Estimated by a model fitted to DFT

We ran ML-estimated r2SCAN+rVV10 on a R32 Ni<sub>3</sub>S<sub>2</sub> (10-11)/Fm-3m YP (100) stack and found that its work per unit area to separate the interface into two free surfaces is 1.75 J/m^2. We ran ML-estimated r2SCAN+rVV10 on an I4<sub>1</sub>/amd MoB (001)/Pm-3m Mg<sub>3</sub>NF<sub>3</sub> (100) stack (remark: this method failed a lab check: work of separation) and found that its work per unit area to separate the interface into two free surfaces is 1.14 J/m^2.